According to ML-r²SCAN, Sn5 Sr1 Zn1 in I4/mmm has a bulk modulus of elasticity of 43 GPa.
According to ML-r²SCAN, BiTeF in P-6m2 has a bulk modulus of elasticity of 50 GPa.
At the ML-r²SCAN+rVV10 level, As1 C1 Nb2 in P6_3/mmc shows a bulk modulus of elasticity of 215 GPa.
At the ML-r²SCAN level, Ho2BaGe2 in P4/mbm shows a bulk modulus of elasticity of 56 GPa.
According to ML-r²SCAN, Ti3Pd3AlSn2 in P-62m has a bulk modulus of elasticity of 132 GPa.
At the ML-r²SCAN level, Fr1 H1 O7 W2 in P-1 shows a bulk modulus of elasticity of 35 GPa.
According to ML-r²SCAN, As2 Hf1 Ti1 in P6_3/mmc has a bulk modulus of elasticity of 127 GPa.
At the ML-r²SCAN level, Ca2 Li1 P3 Zn2 in P6_3/mmc shows a bulk modulus of elasticity of 65 GPa.
According to ML-r²SCAN, Cu2 Ir2 La1 N1 in I4/mmm has a bulk modulus of elasticity of 187 GPa.
According to ML-r²SCAN, Y4Ga3Se8 in C2/m has a bulk modulus of elasticity of 43 GPa.
At the ML-r²SCAN level, B4 Cr1 U1 in Pbam shows a bulk modulus of elasticity of 211 GPa.
At the ML-r²SCAN level, Au2 Cd4 Pd1 Rh1 in Fmm2 shows a bulk modulus of elasticity of 116 GPa.
According to ML-r²SCAN, Ag3 Ca3 F18 La2 V1 in Pm has a bulk modulus of elasticity of 70 GPa.
At the ML-r²SCAN+U level, Cr2 Ir1 Mo1 O6 in R3 shows a bulk modulus of elasticity of 226 GPa.
At the ML-r²SCAN+U level, Sr2CrSnO6 in C2/m shows a bulk modulus of elasticity of 172 GPa.
At the ML-r²SCAN+rVV10 level, copper(II) selenide in Fm-3m shows a bulk modulus of elasticity of 92 GPa.
At the ML-r²SCAN level, O2 Tl2 Zn1 in Pmc2_1 shows a bulk modulus of elasticity of 27 GPa.
At the ML-r²SCAN level, Ge2 Ir1 Sr1 in Cmcm shows a bulk modulus of elasticity of 86 GPa.
At the ML-r²SCAN level, CaFe2O4-type BaDy2S4 shows a bulk modulus of elasticity of 65 GPa.
According to ML-r²SCAN, As6 Ir1 Rh1 Zn6 in P4mm has a bulk modulus of elasticity of 90 GPa.
At the ML-r²SCAN level, Ir8 Mn2 Ni4 Si3 Te3 in Fm-3m shows a bulk modulus of elasticity of 192 GPa.
According to ML-r²SCAN, La3GaO6 in Ia-3 has a bulk modulus of elasticity of 121 GPa.
According to ML-r²SCAN, Ge5 La2 Mg1 Ni27 in Fmmm has a bulk modulus of elasticity of 174 GPa.
According to ML-r²SCAN, manganese antimony nitride in P-4m2 has a bulk modulus of elasticity of 77 GPa.
According to ML-r²SCAN, Au1 Pt1 Sc4 in F-43m has a bulk modulus of elasticity of 97 GPa.
According to ML-r²SCAN, Ag2 F3 O1 in P-1 has a bulk modulus of elasticity of 46 GPa.
At the ML-r²SCAN level, Au3 Mg2 in Immm shows a bulk modulus of elasticity of 97 GPa.
At the ML-r²SCAN level, Y4ZnSe3 in Cmce shows a bulk modulus of elasticity of 74 GPa.
At the ML-r²SCAN level, Ge3 Sr1 Zn1 in I4mm shows a bulk modulus of elasticity of 60 GPa.
According to ML-r²SCAN, Gd8 La1 in P-62m has a bulk modulus of elasticity of 35 GPa.
At the ML-r²SCAN level, Co1 Fe8 In32 Rh7 in Cmmm shows a bulk modulus of elasticity of 82 GPa.
According to ML-r²SCAN, Ge2 Sm1 Th1 in P-4n2 has a bulk modulus of elasticity of 82 GPa.